Estimates, from a fitted model

For each compound: ML-estimated bulk modulus [GPa]; ML-estimated enthalpy of formation ΔH_f [eV/atom]; ML-estimated hardness [gigapascals]
NaCuP = 49.6 -0.40 3.1
Al<sub>4</sub>Cu<sub>3</sub>Pd<sub>2</sub>Cl<sub>22</sub> = 12.1 -1.3 1.5
SnH = 21.6 0.15 1.9
BaH4O5ClN = 24.8 -1.1 0.35
Be<sub>3</sub>Ta<sub>4</sub>O<sub>12</sub> = 219 -3.1 15
Pt<sub>0.96</sub>Au<sub>0.04</sub> = 286 0.04 0.9
PdBr = 32.1 -0.36 0.9
BeSnSb<sub>2</sub> = 55 -0.01 4.0